Surrogate-model predictions

estimated HSE gives Sc on Ga's site next to interstitial Mn in wurtzite GaN (P63mc) a binding energy E$_{b}$ for (Sc$_\text{Ga}$-Mn$_\text{i}$)$^{3+}$ from Sc$_\text{Ga}^{0}$ + Mn$_\text{i}^{3+}$ (positive = bound) of 0.28 eV. surrogate HSE gives In on Zr's site next to interstitial H in HfZrO4 (Pc) (an ordered alloy) a binding energy E$_{b}$ for (In$_\text{Zr}$-H$_\text{i}$)$^{2-}$ from In$_\text{Zr}^{-}$ + H$_\text{i}^{-}$ (positive = bound) of 0.05 eV. ML-HSE gives O on C's site next to Sn on C's site in 4H-SiC (P63mc) (remark: shallow levels aren't counted) a (0/2+) charge transition level above the VBM of 1.84 eV. ML-predicted HSE gives Fe on Al's site next to O on N's site in wurtzite AlN (P63mc) a binding energy E$_{b}$ for neutral pair from neutral constituents (positive = bound) of 3.11 eV.